compound  functional  GB segregation free energy [eV]
Al(O) alloy at 700 K  ML-DFT (r2SCAN)  -0.31